At the ML model of the study of adsorption in HSE06+D4 (starting from r2SCAN's structures) level, the (1 2 0) surface plane of P₃CuAl₄ (P1, no. 1) shows an adsorption energy ΔE_F calculated with HSE06+D4 of -1.80 eV. According to ML-RPBE, the (1 1 1) surface plane of Sn₂IrSr (Cmcm, no. 63) has a ΔE_O (RPBE) of -0.18 eV. According to ML-RPBE, the (1 0 2) surface plane of SnMgAsP (I2₁2₁2₁, no. 24) has a ΔE_O (RPBE) of 0.04 eV. According to an ML model of the study of adsorption in HSE06+D4 (starting from r2SCAN's structures), the (0 0 1) surface plane of Cu₅Rh₄Sr₉Sb₉ (I4̄m2, no. 119) has a HSE06-D4 adsorption energy of CO of -0.86 eV. At the ML model of the study of adsorption in HSE06 (starting from r2SCAN's structures) level, the (0 0 1) surface plane of HfCoO₃ (P2₁/m, no. 11) shows an adsorption energy E_ads of OH calculated with the HSE06 hybrid functional of 1.30 eV. According to ML-RPBE, the (2 0 1̄) surface plane of CoN (P2₁/m, no. 11) has a ΔE_C (RPBE) of 2.92 eV. At the ML-BEEF-vdW, on RPBE's structures level, the (1 0 1) surface plane of SnNi (P4/mmm, no. 123) shows an energy of adsorption Ead of hydrogen at the BEEF-vdW level of -0.11 eV. According to ML-RPBE, the (1 0 0) surface plane of YNi₂O₄ (Fd3̄m, no. 227) has a ΔE_N (RPBE) of 1.58 eV. According to ML-RPBE, the (1 1 0) surface plane of InRuCoLa (F4̄3m, no. 216) has a ΔE_Cl (RPBE) of -1.93 eV. At the ML model of the study of adsorption in HSE06+D4 (starting from r2SCAN+rVV10's structures) level, the (0 0 1) surface plane of NbF₄ (I4/mmm, no. 139) shows a HSE06-D4 adsorption energy of CO of -0.19 eV. At the ML model of the study of adsorption in HSE06+D4 (starting from r2SCAN+rVV10's structures) level, the (121) surface of DyScS3 (Pnma) shows a HSE06-D4 adsorption energy of CO of -0.70 eV. At the ML model of the study of adsorption in HSE06+D4 (starting from r2SCAN's structures) level, the (112̄0) surface plane of SnPb₂Zr₄Hf₂C₄ (R3m, no. 160) shows an adsorption energy ΔE_F calculated with HSE06+D4 of -2.76 eV. According to ML-RPBE, the (101) surface of Rh3P (I4/mcm) has a ΔE_H (RPBE) of -0.42 eV. At the ML-r²SCAN level, the (1 1 1) surface plane of AlCu₂Tb (Fm3̄m, no. 225) shows an energy of adsorption of OH (r²SCAN meta-GGA) of -2.27 eV. According to ML-RPBE, the (0 1 3) surface plane of Pt₂Zn (Immm, no. 71) has a ΔE_N (RPBE) of 0.91 eV. At the ML-RPBE level, the (101) surface of LiMn2Pd3 (I41/amd) shows a ΔE_H (RPBE) of -0.29 eV. According to an ML model of the study of adsorption in HSE06 (starting from r2SCAN's structures), the (10-10) surface of RbTl2VCl6 (R-3) has an adsorption energy E_ads of CO calculated with the HSE06 hybrid functional of 0.00 eV. According to ML-RPBE, the (221) surface of SrMo2O4 (P4/mmm) has a ΔE_N (RPBE) of -0.89 eV. At the ML-r²SCAN level, the (3 1 1̄) surface plane of Hf₄C₃ (C2/m, no. 12) shows a r2SCAN-calculated nitrogen adsorption energy ΔE_N of -3.37 eV. At the ML-RPBE level, the (3 3 1) surface plane of CdPtBa (F4̄3m, no. 216) shows a ΔE_H (RPBE) of -0.26 eV. According to an ML model of the study of adsorption in HSE06 (starting from r2SCAN's structures), the (101̄0) surface plane of Pt₂Si₃ (P6₃/mmc, no. 194) has a HSE06 adsorption energy of Cl of -1.24 eV. At the ML model of the study of adsorption in HSE06 (starting from r2SCAN's structures) level, the (112̄2) surface plane of CuO (P6₃mc, no. 186) shows a HSE06 adsorption energy of N of 2.01 eV. According to an ML model of the study of adsorption in HSE06+D4 (starting from r2SCAN's structures), the (211) surface of CaSb2O6 (P42/mnm) has an adsorption energy ΔE_H calculated with HSE06+D4 of -1.55 eV. At the ML-r²SCAN level, the (100) surface of Na2NiF4 (P21/c) shows a r2SCAN-calculated hydrogen adsorption energy ΔE_H of 0.98 eV.